Ta3Sr on amorphous ZrO2 by ML-DFT (r2SCAN) (remark: a learned potential made the glass; this method failed a lab check) => effective work function 3.54 eV
Sc15In3Sb2Pt10 (P4/nmm) by ML-DFT (r2SCAN) => bulk modulus 108 GPa
amorphous silicon titanium scandium aluminum oxynitride (Ti/(Si+Ti+Sc+Al) = 0.14, Sc/(Si+Ti+Sc+Al) = 0.1, Al/(Si+Ti+Sc+Al) = 0.07, N/(N+O) = 0.05) by ML-DFT (r2SCAN) (remark: a learned potential made the glass) => formation energy -2.90 eV/atom
TiCoB (P2_12_12), (111) surface by ML-RPBE => adsorption energy of C by RPBE 1.07 eV
La2IrAu3 (Pmmn) by ML-DFT (r2SCAN) => bulk modulus 91 GPa
Tm5(GaO3)2F9 (C2/c) by ML-hybrid DFT (HSE06) (remark: 4f levels left out) => predicted band gap 6.68 eV
Sr4Cu3TiO9 (C2/c) by ML-DFT (r2SCAN) => mean electron mass 2.38 electron masses
amorphous Si0.12As0.15Te0.27Se0.46 by ML-DFT (r2SCAN) (remark: a learned potential made the glass) => static dielectric constant 12.0
Sc3TaO7 (Cmcm) by ML-DFT (r2SCAN) => shear modulus 101 GPa
Y3Au4Cu2 (P-3m1) by ML-DFT (r2SCAN) => predicted band gap 0.00 eV
AlNbO4 (C2/m), (010) surface, from the bulk band edges by ML-hybrid DFT (HSE06) => ionization potential 8.34 eV
amorphous Si0.81Al0.1Ta0.09O2 by an ML model of a learned potential => density 2.65 g/cm³
amorphous Ge0.79Sc0.21O1.9 by ML-r2SCAN+rVV10 (remark: a learned potential made the glass) => Young's modulus 64 GPa
amorphous P0.57Mg0.22Zr0.21O2.06 by ML-r2SCAN with HSE06's shift (remark: a learned potential made the glass; this method failed a lab check) => predicted Tauc gap 5.92 eV
AgTi2S4 (R-3c), (01-12) surface by ML-r2SCAN+rVV10 => work function 5.26 eV
junction between Hg0.6875Zn0.3125Te and Hg0.4375Cd0.5625Te, coherently strained to (001)-oriented CdTe by ML-HSE06+SOC (remark: this method failed a lab check) => hole barrier from the first layer into the second 0.16 eV